Nb$_2$CaO$_6$ (space group P4$_2$/mnm, No. 136) was studied in ML-HSE06, where its estimated band-gap energy equals 3.90 eV.
TcV$_3$B$_4$ (space group Imm2, No. 44) was studied in ML-HSE06, where its estimated band-gap energy equals 0.00 eV.